monoclinic Li3InN2 (P21/c, #14) / ML-DFT-r2SCAN (remark: without LO-TO splitting) / highest optical phonon frequency at Γ 655 cm^-1
orthorhombic Li4HfF8 (Pnma, #62) / ML-DFT-r2SCAN (remark: without LO-TO splitting) / highest optical phonon frequency at Γ 604 cm^-1
cubic Sc9Ni7B6As3 (Pm-3m, #221) / ML-DFT-r2SCAN (remark: without LO-TO splitting) / highest optical phonon frequency at Γ 645 cm^-1
orthorhombic MgB2O4 (Pbcn, #60) / ML-DFT-r2SCAN (remark: without LO-TO splitting) / highest optical phonon frequency at Γ 1598 cm^-1
monoclinic AuRuCrF6 (C2, #5) / ML-r2SCAN+U (remark: without LO-TO splitting) / highest optical phonon frequency at Γ 549 cm^-1
cubic Ta3Mn3C (Fd-3m, #227) / ML-DFT-r2SCAN (remark: without LO-TO splitting) / highest optical phonon frequency at Γ 689 cm^-1
monoclinic Ba2ZnSnS5 (P21, #4) / ML-r2SCAN+rVV10 (remark: without LO-TO splitting) / highest optical phonon frequency at Γ 386 cm^-1
tetragonal YCuTe2 (P4/nmm, #129) / ML-DFT-r2SCAN (remark: without LO-TO splitting) / highest optical phonon frequency at Γ 172 cm^-1
Sr2CuO2Br (R-3m) / ML-DFT-r2SCAN (remark: without LO-TO splitting) / highest optical phonon frequency at Γ 652 cm^-1
trigonal Na2BaSr(PO4)2 (P-3, #147) / ML-DFT-r2SCAN (remark: without LO-TO splitting) / highest optical phonon frequency at Γ 1096 cm^-1
orthorhombic Ac2ScInO6 (Ama2, #40) / ML-DFT-r2SCAN (remark: without LO-TO splitting) / highest optical phonon frequency at Γ 647 cm^-1
tetragonal FeGaTeO6 (P42nm, #102) / ML-r2SCAN+U (remark: without LO-TO splitting) / highest optical phonon frequency at Γ 786 cm^-1